Provenance: each value below was estimated by a machine-learned model emulating the named method, and none was calculated or measured. Some random noise has been added.

For the minimum segregation energy (interface minus semiconductor interior, at the most favourable site) for the Rh2Ge/Ge(111) interface with Sn at a site normally held by Ge (remark: an idealized interface), the estimated r2SCAN value is -0.4 eV.
The estimated r2SCAN value of the segregation energy per dopant atom for an interstitial Co atom at the interface of Ta5Si3 on Si(111) (remark: an idealized interface) is -2.62 eV.
Going by estimated r2SCAN, the bulk-to-interface segregation energy for B at a site normally held by Si at the junction of TaRh3 (relaxed from COD 1537859) and SiGe(001) (remark: an idealized interface) should be about -0.2 eV.
Within estimated r2SCAN, the dopant segregation energy (positive if the dopant prefers the semiconductor interior to every interface site) for the Cr/Ge(111) heterointerface hosting the O interstitial (remark: an idealized interface) comes to -0.9 eV.
In estimated r2SCAN, the segregation energy per atom (most stable interface position minus a position inside the semiconductor) associated with a single Ta interstitial at the boundary between Si(001) and a film of MgIn (remark: an idealized interface) is about -1.4 eV.
